Values estimated by a neural network for materials that may not exist:

Compound  Symmetry  Case  Method  Remark  Result
Hf3Al2P  P4132  (100) surface  ML-r²SCAN  -  work function 3.89 eV
V3ThN4  R-3m  (01-18)-oriented surface  ML-r²SCAN  -  work function 2.63 eV
Mo5O14F2  Cm  neutral F monovacancy, F-rich chemical potentials  ML-r2SCAN+rVV10  -  formation enthalpy 3.38 eV
non-crystalline silicon boron scandium oxynitride (Si0.53B0.33Sc0.14O0.706N0.706)  -  -  ML-r2SCAN with HSE06's shift  a learned potential made the glass; this method failed a lab check  predicted Tauc gap 4.49 eV